# Values estimated by a neural network for materials that may not exist (not simulated directly)

Hf4IrRu (No. 65) by ML-r2SCAN → plasma frequency 4.01 eV
Sr2ThGa3 (No. 164) by an ML model of the bands' velocities (r2SCAN, with PBEsol's spin-orbit correction) → plasma energy in r2SCAN 3.32 eV